Properties predicted by machine learning for materials that may not exist.

Calculations on the (101) surface of Ba6Na2Sn18Pd3Pb6 in Cmce with ML-GGA-PBEsol yield a specific surface energy of 0.56 J/m².